Estimates from a network trained on simulations for real and hypothetical materials (not first-principles results).

[ML-HSE] Ge3F8 (P21/c): birefringence = 0.039
[ML-r²SCAN] Ag2AsSeO2 (C2/m): birefringence = 0.364
[ML-r²SCAN and r²SCAN+rVV10] ZnGa2Se4 (I-4): birefringence = 0.019
[ML-HSE] chromium dinitride (CrN2) (P-6m2): birefringence = 0.274
[ML-r²SCAN] Ca5O6Ra (C2/m): birefringence = 0.003
[ML-r²SCAN] MgNd2SrTe5 (I4/mcm): birefringence = 0.058
[ML-HSE06, of the electrons alone, at long wavelengths] Na2TiO3 (Cmce): birefringence = 0.063
[ML-HSE] AsCaFZn (P4/nmm): birefringence = 0.554
[ML-r²SCAN and r²SCAN+rVV10] C10H12O14Tl2 (P-1): birefringence = 0.250
[ML-HSE] FeO4Ti2 (C2): birefringence = 0.239
[ML-r²SCANh, of the electrons alone, at long wavelengths] CaCdHf3O8 (C2/c): birefringence = 0.052
[ML-r²SCAN] AgCaPO4 (P21): birefringence = 0.033
[ML-r²SCAN] AlCaN7O2Si5 (P1): birefringence = 0.046
[ML-HSE] HfMnCoSi (F-43m): birefringence = 0.000
[ML-r²SCAN+U and HSE06] BaCo2O12Sb2Sr3 (P-1): birefringence = 0.088
[ML-HSE06, on the structure from r²SCAN, of the electrons alone, at long wavelengths] GdMoN3 (Pna21): birefringence = 0.300
[ML-r²SCAN] Bi4O11Ta2 (P-1): birefringence = 0.077
[ML-HSE] Tl2TcBr5Cl (I4mm): birefringence = 0.036
[ML-HSE] CdMgSSe (Pna21): birefringence = 0.023
[ML-HSE] La2SrPtO6 (P21/c): birefringence = 0.056
[ML-HSE] BiHfTaO6 (P21): birefringence = 0.076
[ML-r²SCAN, of the electrons alone, at long wavelengths] Bi2SnO5 (Cmc21): birefringence = 0.085
[ML-HSEsol, of the electrons alone, at long wavelengths] H2SiCO (I212121): birefringence = 0.051
[ML-r²SCAN and r²SCAN+rVV10] Cd3STe2 (P3m1): birefringence = 0.028
[ML-r²SCAN and r²SCAN+rVV10] Al3P3S2Zn2 (Aea2): birefringence = 0.030
[ML-r²SCAN, of the electrons alone, at long wavelengths] ThO2 (P21/c): birefringence = 0.054
[ML-r²SCAN and r²SCAN+rVV10] CaMgOS (P4/nmm): birefringence = 0.065
[ML-HSE06, of the electrons alone, at long wavelengths] CaCl6NaTl (P-31c): birefringence = 0.035
[ML-r²SCAN and r²SCAN+rVV10] GaInSe3 (Cmc21): birefringence = 0.352
[ML-PBEsol+U] orthorhombic lanthanum vanadite: birefringence = 0.065
[ML-r²SCAN] HfMo2Se8 (C2/c): birefringence = 0.922
[ML-r²SCAN, of the electrons alone, at long wavelengths] Ag2MgGeO4 (Pc): birefringence = 0.032